Estimated by a model fitted to DFT

Compound	Symmetry	System	Functional	Pair binding energy (positive if bound) for neutral defects [eV]
BN	F-43m	S on N's site next to interstitial Cu	estimated HSE	2.29